N on O's site in K2O2 (P63/mmc) was studied in ML-r²SCAN with HSE06 band edges (remark: further charges may be stable), where its charge-state transition level (0/-) referenced to the VBM equals 3.3 eV.
Within ML-r²SCAN with HSE06 band edges, the point defect C_N in aluminium nitride (P4₂/mnm, #136) (remark: further charges may be stable) is found to have a charge-state transition level (0/-) referenced to the VBM of 2.0 eV.
The point defect V_Te in MnCd₃Hg₈Te₁₂ (P1, #1) was studied in ML-r²SCAN+rVV10 with HSE06 band edges (remark: further charges may be stable), where its charge-state transition level (0/-) referenced to the VBM equals 0.6 eV.
The point defect Li_Ge in NpKGeO₅ (C2/c, #15) was studied in ML-DD-RSH-CAM (remark: further charges may be stable), where its charge-state transition level (0/-) referenced to the VBM equals 2.5 eV.
Within ML-r²SCAN with HSE06 band edges, the point defect Si_As in Mg₂CaAs₂ (P3̄m1, #164) (remark: further charges may be stable) is found to have a charge-state transition level (0/-) referenced to the VBM of 0.5 eV.
Interstitial P in NaBeP (P63/mmc) was studied in ML-r²SCAN with HSE06 band edges (remark: further charges may be stable), where its charge-state transition level (0/-) referenced to the VBM equals 0.9 eV.
The point defect P_Se in Ag₃KSe₂ (C2/m, #12) was studied in ML-r²SCAN with HSE06 band edges (remark: further charges may be stable), where its charge-state transition level (0/-) referenced to the VBM equals 0.3 eV.
Within ML-r²SCAN+rVV10 with HSE06 band edges, Li on Cd's site in MgCdBe2Se4 (I-42m) (remark: further charges may be stable) is found to have a charge-state transition level (0/-) referenced to the VBM of 0.5 eV.
As on Sn's site in CdSnAs2 (I-42d) was studied in ML-r²SCAN+rVV10 with HSE06 band edges (remark: further charges may be stable), where its charge-state transition level (0/-) referenced to the VBM equals 0.6 eV.
Within ML-r²SCAN with HSE06 band edges, vanadium incorporated on the Sb sublattice in NaGeSbO₅ (C2/c, #15) (remark: further charges may be stable) is found to have a charge-state transition level (0/-) referenced to the VBM of 3.1 eV.
The point defect Ga_Ge in Ag₂GeS₃ (Cmc2₁, #36) was studied in ML-r²SCAN+rVV10 with HSE06 band edges (remark: further charges may be stable), where its charge-state transition level (0/-) referenced to the VBM equals 0.2 eV.
The point defect Vac_O in InCdV₄AcO₁₄ (Cmc2₁, #36) was studied in ML-DD-RSH-CAM (remark: further charges may be stable), where its charge-state transition level (0/-) referenced to the VBM equals 5.1 eV.
Within ML-r²SCAN with HSE06 band edges, the point defect Cl_O in AlYLa₂O₆ (P2₁/c, #14) (remark: further charges may be stable) is found to have a charge-state transition level (0/-) referenced to the VBM of 5.7 eV.
Within ML-DFT-HSE06, the point defect Li_Zn in ZnYPO (R3̄m, #166) (remark: further charges may be stable) is found to have a charge-state transition level (0/-) referenced to the VBM of 0.0 eV.
Si on P's site in MgP2 (P43212) was studied in ML-DFT-HSE06 (remark: further charges may be stable), where its charge-state transition level (0/-) referenced to the VBM equals 1.1 eV.
The point defect N_O in manganese(II) metasilicate (P3̄1m, #162) was studied in ML-DFT-HSE06 (remark: further charges may be stable), where its charge-state transition level (0/-) referenced to the VBM equals 1.5 eV.
Within ML-PBE0, Al on Ge's site in GeO2 (P3121) (remark: further charges may be stable) is found to have a charge-state transition level (0/-) referenced to the VBM of 2.1 eV.
N on O's site in ThHfO4 (P21/m) was studied in ML-DFT-HSE06 (remark: further charges may be stable), where its charge-state transition level (0/-) referenced to the VBM equals 2.0 eV.
The point defect V_U in U₃PbK₄O₁₂ (Im3̄m, #229) was studied in ML-DFT-HSE06 (remark: further charges may be stable), where its charge-state transition level (0/-) referenced to the VBM equals 1.1 eV.
The point defect Nᵢ in Ra₃SbN (P6₃/mmc, #194) was studied in ML-DFT-HSE06 (remark: further charges may be stable), where its charge-state transition level (0/-) referenced to the VBM equals 0.9 eV.
Within ML-DFT-HSE06, the point defect V_Co in CoHfSb (F4̄3m, #216) (remark: further charges may be stable) is found to have a charge-state transition level (0/-) referenced to the VBM of 1.4 eV.
The point defect S_F in C₁₅H₁₃F (Cc, #9) was studied in ML-DFT-HSE06 (remark: further charges may be stable), where its charge-state transition level (0/-) referenced to the VBM equals 2.5 eV.
Within ML-DD-RSH-CAM, the point defect W_La in Cu₂La₂O₅ (Pmmn, #59) (remark: further charges may be stable) is found to have a charge-state transition level (0/-) referenced to the VBM of 3.4 eV.
Within ML-DFT-HSE06, the point defect N_Te in La₂LiRbTe₄ (Cmcm, #63) (remark: further charges may be stable) is found to have a charge-state transition level (0/-) referenced to the VBM of 0.3 eV.
Within ML-DD-RSH-CAM, Cr on Li's site in Li6NBr3 (Ibca) (remark: further charges may be stable) is found to have a charge-state transition level (0/-) referenced to the VBM of 4.4 eV.
Within ML-r²SCAN with HSE06 band edges, the point defect P_S in Cu₂SiS₃ (Cc, #9) (remark: further charges may be stable) is found to have a charge-state transition level (0/-) referenced to the VBM of 0.6 eV.
Fe on Sn's site in SnF4 (I4/mmm) was studied in ML-r²SCAN+rVV10 with HSE06 band edges (remark: further charges may be stable), where its charge-state transition level (0/-) referenced to the VBM equals 3.0 eV.
Within ML-DFT-HSE06, the point defect C_N in trizirconium tetranitride (P31c, #159) (remark: further charges may be stable) is found to have a charge-state transition level (0/-) referenced to the VBM of 0.6 eV.
As on O's site in Al2GaBi3O9 (R3c) was studied in ML-DFT-HSE06 (remark: further charges may be stable), where its charge-state transition level (0/-) referenced to the VBM equals 2.3 eV.
Within ML-DFT-HSE06, Co on S's site in Tl2Cu2TiS4 (P42/mcm) (remark: further charges may be stable) is found to have a charge-state transition level (0/-) referenced to the VBM of 1.2 eV.
Within ML-DD-RSH-CAM, the point defect Na_Se in UTl₂NaSe₄ (P2/m, #10) (remark: further charges may be stable) is found to have a charge-state transition level (0/-) referenced to the VBM of 1.2 eV.
Pb on Bi's site in MgBi2O4 (C2/c) was studied in ML-r²SCAN with HSE06 band edges (remark: further charges may be stable), where its charge-state transition level (0/-) referenced to the VBM equals 1.0 eV.